We used a machine-learned model to estimate what the named method would give for every value below; these are not calculations or measurements. Some random noise has been added.

In ML-estimated r2SCAN+rVV10, the work of separation (relaxed, with the impurity staying on whichever surface gives the lower energy) associated with the Na (110)/B-ended rhombohedral MoB2-structured MoB2 (0001) interface after the addition of a sheet density of 2.8e14 zirconium atoms per cm² (remark: this method has passed no lab check, and failed one on pairs that react) is 1.81 J/m2.
For reference, the ML-estimated r2SCAN+rVV10 interfacial work of separation for Al2O3 (0001) (corundum type) covered first with oxygen impurities at 1.0e15 cm⁻² and then with Na (110) (remark: this method failed a lab check: a work of adhesion's change between two substrates) is 1.8 J/m2.
The relaxed separation work for MoSi-ended A15-structured Mo3Si (001) coated with Cu (111), with chromium at 2/3 monolayer coverage at the boundary (remark: this method has passed no lab check, and failed one on pairs that react), according to ML-estimated r2SCAN+rVV10, is 3.7 J/m2.
For Cr (110) in contact with Zr-ended orthorhombic perovskite-structured SrZrO3 (101) across an interface containing hydrogen impurities at 4.5e14 cm⁻² (remark: this method failed a lab check: a work of adhesion's change between two substrates), ML-estimated r2SCAN+rVV10 gives the relaxed work of separation (impurity left on the energetically preferred surface) as 1.29 J/m2.
When the zinc interstitial where NbSi2 meets SiGe (100) (remark: an idealized interface) is treated with ML-estimated r²SCAN, the bulk-to-interface transfer energy (dopant energy at the best interface site minus that in the semiconductor) is -1.9 eV.
The work of separation (relaxed, with the impurity staying on whichever surface gives the lower energy) for the Pd (111)/rock salt-structured BaO (001) interface after the addition of 11.7 atoms/nm² of carbon (remark: this method failed a lab check: a work of adhesion's change between two substrates), according to ML-estimated r2SCAN+rVV10, is about 1.8 J/m2.
Our ML-estimated HSE06 estimate of the binding energy E<sub>b</sub> (neutral defects, positive = bound) for the zirconium-strontium pair (ZrC–SrC) in diamond (C) is about 1.9 eV.
The ML-estimated r²SCAN prediction for the segregation energy (minimum dopant energy over interface sites minus its energy within the semiconductor) of a single magnesium atom replacing Si located at the SiGe (100)/NiGa boundary (remark: an idealized interface) is -1.4 eV.
If you need the bulk-to-interface segregation energy for substitutional bismuth on the Ge site at the boundary between Ge (110) and a film of YSi (CrB type) (remark: an idealized interface), ML-estimated r²SCAN gives -1.4 eV.
As for the In (101)/C49-structured ZrSi2 (001) interface after the addition of hydrogen at a dose of 1.3e15 cm^-2 (remark: this method has passed no lab check, and failed one on pairs that react), the relaxed film-substrate work of separation with ML-estimated r2SCAN+rVV10 comes out at 0.68 J/m2.
Note that the ML-estimated HSE06 neutral-interstitial binding energy for the O_i defect bound to a complex of one vacancy and two Se on adjoining lattice sites in diamond cubic silicon is 2.6 eV.
Density functional theory with ML-estimated r²SCAN puts the work of adhesion (energy per area to part the interface into relaxed surfaces, leaving the impurity where the energy is lower) for Pt3Sn (111) on O-ended delafossite-structured PdCoO2 (0001) with 12.3 boron atoms per square nanometre where the two meet (remark: not checked against measurements) at 2.5 J/m2.
System: a single tungsten interstitial at the interface between ScRh and Si (100) (remark: an idealized interface); functional: ML-estimated r²SCAN; solute segregation energy (energy with the dopant at its preferred interface site less that with it in the semiconductor): about -2.3 eV.
The ML-estimated r²SCAN data give the interface segregation energy for the NiSi2/SiGe (100) heterointerface hosting substitutional nitrogen on the Si site (remark: an idealized interface) as about -1.7 eV.
